Estimated by a model fitted to DFT

monoclinic hafnium(IV) oxide (P21/c, #14), defect pair of an iodine atom occupying an oxygen lattice site and a titanium atom occupying a hafnium lattice site / ML-predicted DFT-HSE06 (remark: shallow levels aren't counted) / transition level below conduction band (-1/-2) 0.24 eV
hafnium zirconate (Pc, #7), defect pair of a copper atom occupying a zirconium lattice site and a nitrogen atom occupying an oxygen lattice site, atomically ordered alloy / ML-DFT-HSE06 / binding energy (positive if they attract) (Cu_Zr(-1) + N_O(+2) → Cu_Zr–N_O(+1)) 2.77 eV
diamond-cubic germanium (Fd-3m, #227), defect pair of a substitutional antimony impurity and an interstitial manganese atom / ML-DFT-HSE06 / binding energy (positive if they attract) (between neutral defects) 0.16 eV
wurtzite zinc monoxide (P63mc, #186), V_O-mediated Br_O diffusion, 3+ charge state / surrogate DFT-r2SCAN / migration barrier 1.65 eV
cubic diamond (carbon), defect pair of a substitutional tungsten impurity and an interstitial nitrogen atom / estimated DFT-HSE06 / binding energy (positive if they attract) (W_C(+1) + N_i(-1) → W_C–N_i(0)) 3.63 eV
3C-carborundum (F-43m, #216), vacancy-mediated vanadium diffusion on the carbon sublattice, 2- charge state / ML-DFT-r2SCAN / migration barrier 4.49 eV
zinc blende ZnSe (F-43m, #216), V_Se-mediated F_Se diffusion, 3+ charge state / estimated DFT-r2SCAN / migration barrier 1.46 eV
baddeleyite (zirconium(IV) oxide), defect pair of a beryllium atom occupying a zirconium lattice site and a zirconium vacancy / estimated DFT-HSE06 / binding energy (positive if they attract) (between neutral defects) 1.47 eV
zinc blende boron nitride (F-43m, #216), cobalt hopping between interstitial positions, 1+ charge state / ML-estimated DFT-HSE06 / migration barrier 1.35 eV
anatase TiO2 (I41/amd), Te on O's site next to a vacancy of Ti / ML-predicted DFT-HSE06 (remark: shallow levels aren't counted) / transition level above valence band (+4/+2) 1.94 eV
sinoite (disilicon dinitride oxide), defect pair of a silicon vacancy and an interstitial copper atom / estimated DFT-HSE06 / binding energy (positive if they attract) (v_Si(-3) + Cu_i(+1) → v_Si–Cu_i(-2)) 4.89 eV
beta-Ga2O3 (C2/m), Ca on Ga's site next to Mo on Ga's site / ML-predicted DFT-HSE06 / binding energy (positive if they attract) (between neutral defects) 2.9 eV